Surrogate-model predictions

ML-predicted r2SCAN+rVV10 predicts that P42/mnm Ti2N(210) on Fm-3m ZrO2(111) (remark: this method failed a lab check: work of separation) has a work of separation of 2.28 J/m². ML-predicted r2SCAN+rVV10 gives tetragonal Hf2Si(101) deposited on tetragonal Ag2BaGeS4(100) (remark: this method failed a lab check: work of separation) a work of separation of 2.36 J/m². ML-predicted r2SCAN+rVV10 predicts that trigonal MgCl2(0001) deposited on cubic LiCl(100) has a work of separation of 0.17 J/m². ML-predicted r2SCAN+rVV10 predicts that fcc Ni(110) deposited on hexagonal Zr5Si3(10-10) has a work of separation of 4.27 J/m². ML-predicted r2SCAN+rVV10 gives Al(001) on Mo2N(101) (anti-anatase structure) (remark: this method has passed no lab check, and failed one on pairs that react) a work of separation of 3.18 J/m². ML-predicted r2SCAN+rVV10 predicts that B20 PdGa(100) deposited on M-LiTa3O8(110) (remark: this method failed a lab check: work of separation) has a work of separation of 0.56 J/m². ML-predicted r2SCAN+rVV10 gives body-centered tetragonal In(101) deposited on rhombohedral FeBO3(10-14) (remark: this method failed a lab check: work of separation) a work of separation of 0.78 J/m². ML-predicted r2SCAN+rVV10 gives B2 HoRh(110) deposited on trigonal Co2AlSi2(11-20) a work of separation of 3.36 J/m².